Properties predicted by machine learning for possibly hypothetical materials (not simulated directly).

According to ML-r2SCAN+U, a (0 0 1)-oriented surface of monoclinic MgCuF4 in P21/c (from the bulk band edges) has an ionization energy of 7.93 eV.
At the ML-r2SCAN+rVV10 level, amorphous AlHfON (38.6 at.% Al, 5.8 at.% Hf, 27.8 at.% O and 27.8 at.% N) (remark: a learned potential made the glass) shows a per-atom formation energy of -2.29 eV atom⁻¹.
At the ML-r2SCAN+rVV10 level, a (0001)-oriented surface of rhombohedral PuAg2KCl6 in R-3 shows an ionization energy of 4.70 eV.
At the ML-DFT (r2SCAN) level, a (10-13)-oriented surface of trigonal AgLaTe2 in P3m1 shows a surface energy γ of 0.33 J m⁻².
At the ML-DFT (r2SCAN) level, a (0 1 1)-oriented surface of orthorhombic GeGd4Hf5 in Immm shows a surface energy γ of 1.37 J m⁻².
According to an ML model of a dielectric-dependent hybrid with spin–orbit coupling, the interface of YAl0.5Sc0.5O3 with PbSn0.25Ti0.75O3 on SrGeO3(001) (remark: this method failed a lab check) has a valence band offset of YAl0.5Sc0.5O3 with respect to PbSn0.25Ti0.75O3 of -1.24 eV.
According to ML-hybrid DFT (HSE06), a (0 1 0)-oriented surface of monoclinic V2NiO6 in C2/m (from the bulk band edges) has an ionization energy of 8.37 eV.
According to ML-DFT (r2SCAN), trigonal Al4ZrY3O7 in P-3 has an electron-phonon resistivity at 300 K of 35.6 μΩ-cm.